## ZnLiCsPo₂ (space group I4̄m2)
ML-r2SCAN+rVV10 results
m*_DOS,h: 1.63 m_0

## Cu2V2O7 (space group P21/c)
ML-r2SCAN + spin-orbit coupling results
spin splitting of the valence band: 0.00 meV

## W₅Cd₂Mg₃O₂₀ (space group P2₁)
ML-HSE results
estimated band gap with SOC: 4.63 eV

## TaVRhO6 (space group P63/mmc)
ML-r2SCAN+U results
volumetric mass density: 7.47 g/cm3

## HfNi₈ (space group I4/mmm)
ML-r²SCAN results
lowest plasmon frequency: 11.9 eV

## Cs₃SbO₃S (space group P2₁/m)
ML-r²SCAN results
volume per atom: 28.5 A^3/atom

## WGdEu₂C₃ (space group C2/m)
ML-r²SCAN results
μ_0M_s: 1.408 T

## Ag₃Rh₂Mg₃ (space group P6̄2m)
ML-r²SCAN results
K: 99 GPa

## Ca2Zn4In3C3N3 (space group P3m1)
ML-r²SCAN results
dielectric loss factor ε″ at 633 nm wavelength: 4.7

## AlMn₄V₅ (space group P4/mmm)
ML-r²SCAN results
electrical resistivity times electron MFP: 15.2 ×10⁻¹⁶ Ω m²

## ZnTi₁₂Ta₂C₁₀ (space group Cmcm), neutral titanium vacancy, μ_Ti at the Ti-rich limit
ML-r²SCAN results
Δμ_tot: 0.00 μB

## InTl₃TeSe₃ (space group Cm)
ML-HSE results
estimated smallest same-k valence-to-conduction gap with SOC: 1.08 eV

## W₂AgGa₁₁Zr₄Mg₂ (space group P4/mmm)
ML-r²SCAN results
root-mean-square Fermi velocity: 5.21 ×10⁵ m/s

## Sn₃Au₂AgY₂Ca (space group Amm2)
ML-r²SCAN results
Pugh's ratio B/G: 2.15

## BaZn3S4 (space group I-42m)
ML-r2SCAN + spin-orbit coupling results
spin splitting of the valence band: 0.00 meV

## ScNi8In3 (space group P3m1)
ML-r²SCAN results
spin polarisation P(EF): -20 %